TiCr<sub>2</sub>/AlGaN<sub>2</sub>(000-1) contact | ML-r2SCAN with HSE06 band edges (remark: this method failed a lab check) | n-type SBH: 1.30 eV
ScIn3 on Ge(110) | ML-r2SCAN with HSE06 band edges (remark: this method failed a lab check) | n-type SBH: 0.45 eV
PtIn<sub>2</sub>/AlN(10-10) contact | ML-r2SCAN with HSE06 band edges (remark: this method failed a lab check) | n-type SBH: 3.14 eV
ScGa<sub>2</sub>/InP(110) contact | ML-r2SCAN with HSE06 band edges (remark: this method failed a lab check) | n-type SBH: 0.17 eV
RuSb/InAlP<sub>2</sub>(001) contact | ML-r2SCAN with HSE06 band edges (remark: this method failed a lab check) | n-type SBH: 1.22 eV
Zr<sub>2</sub>Ni/InGaP<sub>2</sub>(110) contact | ML-r2SCAN with HSE06 band edges (remark: this method failed a lab check) | n-type SBH: 0.80 eV
Fe<sub>3</sub>Pt/AlN(10-10) contact | ML-r2SCAN with HSE06 band edges (remark: this method failed a lab check) | n-type SBH: 3.03 eV
YB<sub>2</sub>/AlGaN<sub>2</sub>(000-1) contact | ML-r2SCAN with HSE06 band edges (remark: this method failed a lab check) | n-type SBH: 0.47 eV